Approximate values: calculated results with some random noise added.

In approximate PBE0, the binding energy (positive if they attract) (N_O(0) + N_O(+3) → N_O–N_O(+3)) associated with N on O's site next to N on O's site in rutile SnO2 (P42/mnm) is about 3.2 eV.
With exchange and correlation described by approximate HSE06, the binding energy (positive if they attract) (Pt_Si(+1) + Zn_Si(-1) → Pt_Si–Zn_Si(0)) for the zinc–platinum complex (Zn_Si–Pt_Si) in Si is about 1.60 eV.
Approximate HSE06 | Ga on Mg's site next to a vacancy of Mg in MgO (Fm-3m) | binding energy (positive if they attract) (Ga_Mg(+1) + v_Mg(0) → Ga_Mg–v_Mg(+1)) | about 0.3 eV
Evaluating the binding energy (positive if they attract) (Fermi level at mid-gap) for the scandium–lithium complex (Sc_Al–Li_Al) in AlN (aluminum nitride) with approximate HSE06 gives 0.0 eV.
The entry for the fluorine–scandium complex (F_i–Sc_Ga) in GaN (gallium nitride) (remark: Sc_Ga–F_i can rearrange into a lower defect; F_i can rearrange into a lower defect) records the approximate HSE06 binding energy (positive if they attract) (Fermi level at mid-gap) as 1.07 eV.
The binding energy (positive if they attract) (F_O(+1) + v_Si(-1) → F_O–v_Si(0)) obtained with approximate r²SCAN for the vacancy–fluorine complex (Vac_Si–F_O) in quartz (SiO2) (P3_221, #154) is about 4.6 eV.
Estimated binding energy (positive if they attract) (Sr_La(+1) + v_La(0) → Sr_La–v_La(+1)) for the vacancy–strontium complex (Vac_La–Sr_La) in hexagonal La2O3 (remark: Sr_La–v_La(+1) can rearrange into a lower defect; the host may rearrange around Sr_La–v_La(+1); a lower state of Sr_La–v_La(+1) may be missing; the host may rearrange around Sr_La(+1); the host may rearrange around v_La(0)) (approximate HSE06): about 1.52 eV.
For a system consisting of the tin–tin complex (Sn_Si–Sn_Si) in Si, the approximate HSE06 binding energy (positive if they attract) (Sn_Si(0) + Sn_Si(0) → Sn_Si–Sn_Si(0)) is 0.3 eV.
[approximate HSE06] The binding energy (positive if they attract) (Fermi level at the host's own trapped hole's level) for Be on Ga's site next to Ti on Ga's site in β-Ga2O3 (C2/m) (remark: the host may rearrange around Be_Ga–Ti_Ga(+2)) is about -0.3 eV.
If you need the binding energy (positive if they attract) (Al_Y(0) + H_i(+1) → Al_Y–H_i(+1)) for the hydrogen–aluminum complex (H_i–Al_Y) in cubic Y2O3 (Ia-3, #206), approximate PBE0 gives 0.50 eV.
Using approximate HSE06, we find that the binding energy (positive if they attract) (Fermi level at the conduction band's bottom) for the oxygen–indium complex (O_i–In_Ga) in monoclinic Ga2O3 is 0.0 eV.
The value we adopt for the approximate PBE0 binding energy (positive if they attract) (F_O(-1) + P_Si(+1) → F_O–P_Si(0)) of F on O's site next to P on Si's site in Si2N2O (Cmc21) is 1.99 eV.
Property: binding energy (positive if they attract) (Li_Mg(-1) + v_Mg(-1) → Li_Mg–v_Mg(-2)); system: the vacancy–lithium complex (Vac_Mg–Li_Mg) in MgO (magnesium oxide); approximate PBE0 value: about -0.15 eV.
Approximate r²SCAN puts the binding energy (positive if they attract) (C_B(0) + C_N(-1) → C_B–C_N(-1)) for C on B's site next to C on N's site in h-BN (P63/mmc) at about 0.99 eV.
For reference, the approximate HSE06 binding energy (positive if they attract) (Fermi level at the valence band's top) for the germanium–germanium complex (Ge_Al–Ge_Al) in corundum (Al2O3) is about -0.54 eV.
Using approximate HSE06, we find that the binding energy (positive if they attract) (Fermi level at mid-gap) for Ca on Ga's site next to Sc on Ga's site in wurtzite GaN (P63mc) is 0.52 eV.
